| Compound | Method | Remark | Metal gate effective work function [eV] |
|---|---|---|---|
| WPt on top of a-ZrO2 | ML-r2SCAN | a learned potential made the glass; this method failed a lab check | 4.43 |
| crystalline HfZr on top of a-Al2O3, interfacial oxygen 4.5 nm⁻² | ML-r2SCAN | a learned potential made the glass; this method failed a lab check | 3.57 |
| Mo on top of a-HfSiO4 | ML-r2SCAN | a learned potential made the glass; this method failed a lab check | 4.15 |
| PtSi3 on amorphous Al2O3 with 7 O/nm² between them | ML-r2SCAN | a learned potential made the glass; this method failed a lab check | 4.34 |
| crystalline CrZn on amorphous ZrO2 | ML-r2SCAN | a learned potential made the glass; this method failed a lab check | 3.92 |
| MnTc on amorphous SiO2 | ML-r2SCAN | a learned potential made the glass; this method failed a lab check | 4.18 |
| largely disordered BaW on amorphous ZrO2 | ML-r2SCAN | a learned potential made the glass; this method failed a lab check | 3.47 |
| largely disordered PtTl on amorphous HfSiO4 | ML-r2SCAN | a learned potential made the glass; this method failed a lab check | 4.43 |
| crystalline Hf3V on amorphous HfSiO4 | ML-r2SCAN | a learned potential made the glass; this method failed a lab check | 3.92 |
| W3Mg on top of a-HfO2 | ML-r2SCAN | a learned potential made the glass; this method failed a lab check | 3.42 |
| largely disordered Nb3Y on top of a-ZrO2, interfacial oxygen 7 nm⁻² | ML-r2SCAN | a learned potential made the glass; this method failed a lab check | 3.53 |
| Ni3Re on top of a-SiO2 | ML-r2SCAN | a learned potential made the glass; this method failed a lab check | 4.32 |
| Ba3Sb on top of a-SiO2 | ML-r2SCAN | a learned potential made the glass; this method failed a lab check | 2.79 |
| crystalline TaNbN2 on top of a-ZrO2 | ML-r2SCAN | a learned potential made the glass; this method failed a lab check | 3.98 |
| largely disordered Ti3Sc on top of a-HfO2, interfacial oxygen 2 nm⁻² | ML-r2SCAN | a learned potential made the glass; this method failed a lab check | 3.49 |
| Pt3Ga on top of a-Al2O3 | ML-r2SCAN | a learned potential made the glass; this method failed a lab check | 5.01 |
| crystalline Sc3Hf on top of a-HfO2 | ML-r2SCAN | a learned potential made the glass; this method failed a lab check | 3.44 |
| crystalline Zr3ScC4 on top of a-ZrO2 | ML-r2SCAN | a learned potential made the glass; this method failed a lab check | 3.63 |
| Ga3Zr on top of a-Al2O3 | ML-r2SCAN | a learned potential made the glass; this method failed a lab check | 3.99 |
| MoSc on top of a-HfO2, interfacial oxygen 2 nm⁻² | ML-r2SCAN | a learned potential made the glass; this method failed a lab check | 3.42 |
| largely disordered AlY on top of a-Al2O3, interfacial oxygen 2 nm⁻² | ML-r2SCAN | a learned potential made the glass; this method failed a lab check | 3.18 |
| Ta3Lu on top of a-ZrO2 | ML-r2SCAN | a learned potential made the glass; this method failed a lab check | 3.66 |
| V3Si on top of a-ZrO2, interfacial oxygen 4.5 nm⁻² | ML-r2SCAN | a learned potential made the glass; this method failed a lab check | 4.09 |
| crystalline PtVN2 on top of a-ZrO2 | ML-r2SCAN | a learned potential made the glass; this method failed a lab check | 4.19 |
| MnTa on top of a-SiO2 | ML-r2SCAN | a learned potential made the glass; this method failed a lab check | 4.10 |
| crystalline TaW on amorphous Al2O3 | ML-r2SCAN | a learned potential made the glass; this method failed a lab check | 4.17 |
| AlSb on top of a-SiO2 | ML-r2SCAN | a learned potential made the glass; this method failed a lab check | 3.83 |
| Ag3Ca on top of a-ZrO2 | ML-r2SCAN | a learned potential made the glass; this method failed a lab check | 3.59 |
| Ir3La on top of a-HfSiO4 | ML-r2SCAN | a learned potential made the glass; this method failed a lab check | 3.93 |
| TaCu on top of a-HfO2 | ML-r2SCAN | a learned potential made the glass; this method failed a lab check | 3.87 |
| largely disordered CaSr on top of a-SiO2 | ML-r2SCAN | a learned potential made the glass; this method failed a lab check | 2.87 |
| Ni3Sn on top of a-Al2O3 | ML-r2SCAN | a learned potential made the glass; this method failed a lab check | 4.30 |